Task: estimate the ML-r²SCAN result for Pd₂ThP₂ (No. 139).
Answer: interband ε2 (0.5 eV) 32.7

Task: estimate the ML-r²SCAN result for Ag₆Zn₃Y₃Ca₁₁ (No. 44).
Answer: interband ε2 (0.5 eV) 100

Task: estimate the ML-r²SCAN result for Ir₅PtPdSr (No. 44).
Answer: interband ε2 (0.5 eV) 131

Q: What does ML-r²SCAN give for In₃AuZn₄Tb₂ (No. 115)?
A: The interband ε2 (0.5 eV) is 54.

Q: What does ML-r²SCAN give for LaCa₄N₃ (No. 166)?
A: The interband ε2 (0.5 eV) is 8.1.

Task: estimate the ML-r²SCAN result for Al₅CoNiCa (No. 44).
Answer: interband ε2 (0.5 eV) 65

Q: What does ML-r²SCAN give for Sn₄Co₃Zn (No. 123)?
A: The interband ε2 (0.5 eV) is 45.3.

Task: estimate the ML-r²SCAN result for DyMg₂Zr₂ScGe₂Pt (No. 65).
Answer: interband ε2 (0.5 eV) 39.8